Formula, Space group, System, Method, Remark, Result
tetragonal BaO₆SrWZn, I4̄, "(101) slab, from the bulk band edges", ML-HSE, -, VBM depth below vacuum 5.89 eV
"a-Si-Zr-O-N (cation ratio Si:Zr = 89:11, N/(N+O) = 0.75)", -, -, ML-r2SCAN+rVV10, a learned potential made the glass, E-modulus 199 GPa
Fd-3m Ge(100) on C2/c Y2MoO6(100), -, -, ML-r2SCAN+rVV10, this method failed a lab check, ideal work of separation (W_sep) 1.09 J m-2
"amorphous tungsten phosphorus lanthanum oxide (P/(W+P+La) = 0.14, La/(W+P+La) = 0.04)", -, -, ML-r2SCAN+rVV10, a learned potential made the glass, density (d) 5.05 g cm⁻³
Na2O2, P63/mmc, "O and Na on each other's sites, charge: 0", ML-r²SCAN, -, ΔE for site exchange of a nearby atom pair 3.89 eV
Mg3ZnO4, Cm, N on O's site, ML-r2SCAN with HSE06 band edges, further charges may be stable, acceptor level (0/−) above Ev 2.53 eV
TaPt₂/SiGe(110) contact, -, -, ML-r²SCAN, -, interface energy per unit area 0.41 J m-2
tetragonal CsPt₅₀, I4/m, -, ML-r²SCAN, -, shear modulus of elasticity 50 GPa
Pr10C2N3, P2/m, (100) surface, ML-r²SCAN, -, vacuum work function 2.99 eV
La2NbBe2, P4/mbm, -, ML-r²SCAN, -, predicted band gap Eg 0.00 eV
AgMgPt2Al2, P-3m1, (10-11) surface, ML-r²SCAN, -, surface energy σ 1.34 J m-2
hexagonal Ge₂In₃RhY₃, P6̄2m, (101̄0) slab, ML-r²SCAN, -, adsorption energy E_ads of H at the r2SCAN level -0.61 eV
monoclinic FeSe₄V₂, C2/m, (010) slab, ML-RPBE, -, ΔE_ads(OH) at the RPBE level -0.12 eV
Fm-3m MgS(100) on Pnma Rb2ZnCl4(001), -, -, ML-r2SCAN+rVV10 with HSE06 band edges, -, valence band discontinuity ΔEv (positive if higher in MgS) 2.53 eV
SrRhSn4Si2, P4/mmm, -, ML-r²SCAN, -, bulk elastic modulus 72 GPa
amorphous W–Ir alloy (64 at.% W and 36 at.% Ir), -, -, ML-r²SCAN, a learned potential made the glass, energy of formation ΔEf 0.14 eV per atom